Formula  Theory  Remark  Formation energy [eV/atom]
non-crystalline Ta37Au26B33P4 (at.%)  ML-r2SCAN meta-GGA  a learned potential made the glass  -0.18
(In2O3)0.471(TiO2)0.279(MgO)0.176(GeO2)0.074 glass  ML-r2SCAN+rVV10  a learned potential made the glass  -2.22
(Ga2O3)0.709(SiO2)0.291 glass  ML-r2SCAN+rVV10  a learned potential made the glass  -2.17
amorphous Al92Mg8 oxynitride with 16% N  ML-r2SCAN+rVV10  a learned potential made the glass  -2.87
Sn13Ge23Te30Se34 glass (at.%)  ML-r2SCAN+rVV10  a learned potential made the glass  -0.12
B91N9 glass (at.%, density 2.411 g/cm³)  ML-r2SCAN+rVV10  a learned potential made the glass  0.05
(SiO2)0.828(Ta2O5)0.092(P2O5)0.057(MgO)0.023 glass  ML-r2SCAN+rVV10  a learned potential made the glass  -2.89
non-crystalline Fe50Co17Al15B18 (at.%)  ML-r2SCAN meta-GGA  a learned potential made the glass  -0.05
amorphous W47Nb53  ML-r2SCAN meta-GGA  a learned potential made the glass  0.29
amorphous Hf79Ge21 oxide  ML-r2SCAN+rVV10  a learned potential made the glass  -3.30
non-crystalline Zr53Mg29Ni9W9 (at.%)  ML-r2SCAN meta-GGA  a learned potential made the glass  0.10
(ZrO2)0.7(WO3)0.3 glass  ML-r2SCAN+rVV10  a learned potential made the glass  -3.13
amorphous Fe36B37Ni27  ML-r2SCAN meta-GGA  a learned potential made the glass  -0.06
Ge14Se31S55 glass (at.%)  ML-r2SCAN+rVV10  a learned potential made the glass  -0.03
amorphous Ga94B6 oxide  ML-r2SCAN+rVV10  a learned potential made the glass  -2.03
(Ta2O5)0.63(Al2O3)0.37 glass  ML-r2SCAN+rVV10  a learned potential made the glass  -3.07
amorphous B42Y42Sn10La6 oxide  ML-r2SCAN+rVV10  a learned potential made the glass  -3.15
Ni58Si23P19 glass (at.%)  ML-r2SCAN meta-GGA  a learned potential made the glass  -0.38
Ge33Si9Se58 glass (at.%)  ML-r2SCAN+rVV10  a learned potential made the glass  -0.22
amorphous Zn47In36Hf17 oxide  ML-r2SCAN+rVV10  a learned potential made the glass  -2.09
Ge40Si15S45 glass (at.%)  ML-r2SCAN+rVV10  a learned potential made the glass  -0.26
As13Te52Se35 glass (at.%)  ML-r2SCAN+rVV10  a learned potential made the glass  0.08
amorphous In55Sn37Ga8 oxide  ML-r2SCAN+rVV10  a learned potential made the glass  -1.79
Ge23Sb10Se37S30 glass (at.%)  ML-r2SCAN+rVV10  a learned potential made the glass  -0.21
Fe32Co24B17P27 glass (at.%)  ML-r2SCAN meta-GGA  a learned potential made the glass  -0.13
Si0.67Zr0.25Al0.08O0.822N0.759 glass  ML-r2SCAN+rVV10  a learned potential made the glass  -2.16
amorphous Si81Ba19 oxynitride with 20% N  ML-r2SCAN+rVV10  a learned potential made the glass  -2.64
amorphous Ta78Fe18Al4 oxynitride with 8% N  ML-r2SCAN+rVV10  a learned potential made the glass  -2.79
amorphous S43Al16Se41  ML-r2SCAN+rVV10  a learned potential made the glass  -0.28
amorphous Si94La6 oxynitride with 15% N  ML-r2SCAN+rVV10  a learned potential made the glass  -2.67
Si0.56Al0.27Zr0.17O0.894N0.647 glass  ML-r2SCAN+rVV10  a learned potential made the glass  -2.27
Ge25Sb48Se27 glass (at.%)  ML-r2SCAN+rVV10  a learned potential made the glass  0.02